Estimates for ideal, clean interfaces

At the surrogate r²SCAN+rVV10 level, CoAl(110) deposited on fluorite-structured PbF₂(110) (remark: this method failed a lab check: a work of adhesion's change between two substrates) shows a work of separation (WoS) of 0.88 J m-2.

According to surrogate r²SCAN+rVV10, a film of R-3m Pt₃Te₄(0001) on Pa-3 PtP₂(100) (remark: this method failed a lab check: work of separation) has a work of interfacial separation of 0.81 J m-2.

At the surrogate r²SCAN+rVV10 level, a film of Im-3m Ta(110) on P2₁2₁2₁ Rb₂S₅(001) (remark: this method failed a lab check: work of separation) shows a work of interfacial separation of 4.02 J m-2.

According to surrogate r²SCAN+rVV10, a film of P6/mmm SrAg₅(11-21) on I4/mcm Nb₅Ge₃(110) has a work of interfacial separation of 2.38 J m-2.

According to surrogate r²SCAN+rVV10, a film of R-3m CuInO₂(01-12) on Fm-3m PbTe(110) has a work of interfacial separation of 0.62 J m-2.

At the surrogate r²SCAN+rVV10 level, a film of I4/mmm MoSi₂(110) on P-3m1 PtSe₂(0001) shows a work of interfacial separation of 0.98 J m-2.

At the surrogate r²SCAN+rVV10 level, Rh(001) deposited on fluorite-structured ThO₂(110) (remark: this method failed a lab check: a work of adhesion's change between two substrates) shows a work of separation (WoS) of 1.62 J m-2.

At the surrogate r²SCAN+rVV10 level, a film of Fm-3m LaSe(100) on R32 Ni₃Se₂(01-12) shows a work of interfacial separation of 1.17 J m-2.